# Values estimated by a neural network for materials that may not exist

Formula  Space group  Theory  Birefringence at 589 nm
monoclinic AuIF$_6$  P2$_1$, no. 4  ML-r2SCAN+rVV10 shifted to the HSE06 gap  0.29
KLi2PuAt6  R3  ML-r2SCAN+rVV10 shifted to the HSE06 gap  0.0120
monoclinic CCl$_8$CuTa$_2$O$_5$P$_2$  C2/c, no. 15  ML-r2SCAN+rVV10 shifted to the HSE06 gap  0.097
triclinic Tl$_2$Cu$_2$TiS$_4$  P$\bar{1}$, no. 2  ML-r2SCAN shifted to the HSE06 gap  0.48
scheelite LaNbO$_4$  -  ML-r2SCAN shifted to the HSE06 gap  0.062
CsNa2Sr2F7  I4/mmm  ML-r2SCAN shifted to the HSE06 gap  0.0029
orthorhombic NaGaN$_7$  P2$_1$2$_1$2$_1$, no. 19  ML-r2SCAN shifted to the HSE06 gap  0.37
rhombohedral Li$_4$Y$_3$Hf$_2$Mg$_6$MoO$_{19}$  R3, no. 146  ML-r2SCAN shifted to the HSE06 gap  0.042